formula & space group & system & theory & heat-capacity-weighted phonon–phonon linewidth in per cent of frequency \\
\hline
triclinic Hg3Cs8Te7S8 & No. 2 & calculated at 300 K & ML-r2SCAN+rVV10 & 5.84 \\